Estimates, from a fitted model

For each compound: ML-estimated elastic constant C11 [gigapascals]; ML-estimated heat conductivity [W/(m K)]; ML-estimated elastic modulus [GPa]; ML-estimated thermal expansion coefficient [×10⁻⁶ K⁻¹]; ML-estimated bulk modulus [GPa]
VAlO4 = 253 4.45 179 6.9 120
KZnBr3 = 26.1 0.58 18.3 32.2 14
YIO = 114 3.53 57 17.7 38
YSi4 (I4/mmm, tetragonal) = 151 22.6 124 10.8 90
Bi3GdF12 = 106 0.81 74 18.3 62
AgH2I3 = 17.2 0.55 11.9 27.7 12
CrS1.8N0.2 (P6222, hexagonal) = 141 3.43 115 10.5 77
AuRhPt5 = 318 42.2 188 9.6 260
N2As = 149 20.2 108 15.5 54
Pd1.9Ir2.1 = 399 104 319 8.6 270
Ti0.95Ta0.05 (P6/mmm) = 173 14.6 134 9.0 110
NiCoZn = 235 42.5 167 14.9 150
Ti0.997Fe0.003O2 (I41/amd, tetragonal) = 342 11.1 182 6.4 190
Tb0.97Ce0.03 (P63/mmc, hexagonal) = 67 7.1 54 10.5 39
LaNi4Sb12 = 157 10.8 121 12.6 90
Fe0.08Ni0.92 = 264 93 224 12.6 190